Surrogate-model predictions

{"compound": "cubic KH(110) grown on tetragonal Bi2O2Te(112)", "method": "surrogate r²SCAN+rVV10", "work of interfacial separation [J/m2]": 0.78}